Predictions of a model fitted to DFT for possibly hypothetical materials (not simulated directly):

When TeP₄WO₁₆ (C2/m, no. 12) is calculated with ML-r²SCAN+rVV10, the shear modulus is 35.3 GPa.
When NbGdO₄ (Pnc2, no. 30) is calculated with ML-r²SCAN (remark: without LO-TO splitting), the highest zone-center phonon is 813 cm⁻¹.